Machine-learning estimates for possibly hypothetical materials (not calculations).

ML-r2SCAN meta-GGA predicts that KSr₂PaO₅ (space group #71) has an electron density of states mass of 10.9 m_e.
ML-r2SCAN+rVV10 gives C₂₀H₁₄F₄O₄ (space group #2) an electron density of states mass of 6.3 m_e.
ML-r2SCAN+rVV10 predicts that Sm₂Al₃V₃Br₂O₁₄ (space group #4) has an electron density of states mass of 10.2 m_e.
ML-r2SCAN+rVV10 predicts that C14H14Cl2CuB2O (space group P21) has an electron density of states mass of 11.9 m_e.
ML-r2SCAN meta-GGA predicts that K₄Ir₂(PO₄)F₉ (space group #14) has an electron density of states mass of 17.7 m_e.
ML-r2SCAN+rVV10 gives O₄H₁₂Au₃N₂₀ (space group #2) an electron density of states mass of 8.4 m_e.
ML-r2SCAN+U predicts that Bi2Mg8O11 (space group C2) has an electron density of states mass of 1.10 m_e.
ML-r2SCAN meta-GGA gives Ho₄AlSbS₉ (space group #41) an electron density of states mass of 5.3 m_e.
ML-r2SCAN+rVV10 predicts that C₉H₁₂Br₂CuN₄O₃ (space group #2) has an electron density of states mass of 14.7 m_e.
ML-r2SCAN meta-GGA gives RbMgIrH6 (space group P312) an electron density of states mass of 1.60 m_e.
ML-r2SCAN+rVV10 gives Ta₁₂H₂₂Br₆Si₁₀ (space group #2) an electron density of states mass of 2.62 m_e.
ML-r2SCAN meta-GGA gives KNaGa2O4 (space group I-4) an electron density of states mass of 0.36 m_e.